Machine-learning estimates for materials that may not exist (not calculations):

ML-r2SCAN meta-GGA run on NiO₅Ti₂ [No. 12] finished: V/N = 11.1 Å³ per atom